Within ML-r²SCAN with HSE06 band edges, Ca_Ba in Ba2Ca(BO3)2 (space group C2/m, no. 12) (at the chemical potential limit most favorable to the defect) (remark: further charges may be stable) is found to have a formation energy with Fermi level in mid gap of 0.6 eV.